None of the values below was calculated or measured; each is a machine-learned estimate of what the named method would yield. Some random noise has been added.

[ML-HSE06] The defect-defect binding energy for the first-neighbour pair formed by C at a site normally held by O and interstitial Ni in Y2O3 (Ia-3) (remark: all defects neutral) is 5.2 eV.
Our ML-HSE06 estimate of the pair binding energy for the 1NN complex of an interstitial Li atom with S occupying one C site in SiC (P63mc) (remark: all defects neutral) is 0.3 eV.
Method: ML-HSE06; property: pair dissociation energy (energy needed to split the neutral pair into isolated neutral defects); structure: Sb on the P sublattice paired with the Sb-on-P substitution at nearest-neighbour distance in InP; value: -0.2 eV.
The ML-HSE06 data give the pair binding strength (energy by which the neutral pair lies below its separate neutral constituents) for a defect pair in bulk 2H-WS2 with substitutional Mn on the W site next to a single Si atom replacing S as about 1.1 eV.
The short answer is that the ML-HSE06 neutral complex binding energy for zinc-blende InP containing one Zr atom in an interstitial position and one Sb atom in place of a host In atom as nearest neighbours is about 1.2 eV.
Our ML-HSE06 estimate of the pair binding energy (energy of the isolated neutral defects minus that of the neutral pair) for vanadium at an interstitial site with S at an interstitial site as its nearest neighbour in bulk 2H-WSe2 is 2.05 eV.
With exchange and correlation described by ML-HSE06, the pair binding energy (energy of the isolated neutral defects minus that of the neutral pair) for the first-neighbour pair formed by a single Cl interstitial and Cd on the Ga sublattice in wurtzite GaN is about 1.41 eV.
Question: For interstitial Cu paired with P occupying one O site at nearest-neighbour distance in ZrSiO4, what is the complex binding energy (sum of the two neutral formation energies minus that of the neutral pair) in ML-HSE06? Answer: 4.5 eV.
Density functional theory with ML-HSE06 puts the neutral binding energy (referenced to the two isolated neutral defects, positive if pairing is favoured) for Br on the N sublattice and an extra H atom between lattice sites on neighbouring sites in bulk hexagonal BN at 3.3 eV.
Going by ML-HSE06, the defect-pair binding energy (all species neutral, positive for attraction) for Ga on the Mo sublattice next to C occupying one S site in monolayer MoS2 should be about 1.72 eV.
